Neural-network predictions for materials that may not exist (not first-principles results).

1. magnesium ruthenium nickel arsenide Mg<sub>2</sub>RuNiAs<sub>2</sub> (I4/mmm, #139): ML-r2SCAN meta-GGA E<sub>f</sub> -0.43 eV per atom
2. amorphous P21Te48S31: ML-r2SCAN+rVV10 (remark: a learned potential made the glass) density 4.21 g cm⁻³
3. Cs3In2AgWO9 (Pnnm): ML-r2SCAN+rVV10 effective mass (holes) 3.09 m0
4. calcium scandium selenide CaSc<sub>2</sub>Se<sub>4</sub> (Cmce, #64), (001) surface plane: ML-r2SCAN meta-GGA γ<sub>surf</sub> 0.56 J m⁻²
5. actinium iridium niobium oxide AcIrNbO<sub>6</sub> (P2<sub>1</sub>/c, #14): ML-PBE0 static dielectric constant ε<sub>0</sub> 21.8
6. CsBeVS3 (P21/m), Cs on Be's site, in the growth that favours it most: ML-r2SCAN+rVV10 with HSE06 band edges (remark: further charges may be stable) midgap formation energy 3.49 eV
7. yttrium selenite (Pmna, #53): ML-r2SCANh (remark: without LO-TO splitting) top zone-centre optical mode 920 1/cm
8. Sb(0001)/TiPtGe(110) junction: ML-r2SCAN+rVV10 (remark: this method failed a lab check) W<sub>sep</sub> 1.51 J m⁻²